Estimates from a network trained on simulations for known or invented materials.

Calculations on Th2ZrN3 (P-3m1) with ML-r²SCAN yield a unscreened plasma energy of free electrons of 5.54 eV. Calculations on Ti3CAs (Cmcm) with ML-r²SCAN yield a unscreened plasma energy of free electrons of 3.05 eV.